Machine-learning estimates, not calculations

## ZrSiO4 (I41/amd), -2 state of the interstitial S atom, zircon-type
ML-estimated r2SCAN results
migration barrier: 0.36 eV

## SnO (P4/nmm), Sb interstitial in the +3 charge state, tetragonal
estimated HSE06 results
migration barrier: 1 eV

## HfO2 (P21/c), interstitial Si [+2], monoclinic
surrogate HSE06 results
kinetic barrier to long-range diffusion: 2.83 eV

## tetragonal ZrO2, interstitial As atom, q = +3
ML-predicted r2SCAN results
activation energy for migration: 1.91 eV